Machine-learning estimates, not calculations

With ML-HSE06, we obtain for the Al_Hf-Be_Hf pair in HfO2 in Pca21 a binding energy for all-neutral constituents of 1.45 eV.

With estimated HSE06, we obtain for K on the C site paired with a Zr atom occupying a Si site in 3C-SiC an energy gain upon K_C(+2) + Zr_Si(0) → K_C–Zr_Si(+2) of 0.9 eV.

With surrogate HSE06, we obtain for P at a site normally held by Si directly beside the K interstitial in silicon a binding energy of the +2 complex of -0.44 eV.

With estimated HSE06, we obtain for a complex of W replacing a Zr atom and a Li interstitial in monoclinic ZrO2 a binding energy (attraction positive) for W_Zr(+1) + Li_i(+1) → W_Zr–Li_i(+2) of 0 eV.